Inset: ThTe$_2$; ML-estimated formation energy = -1.3 eV/atom.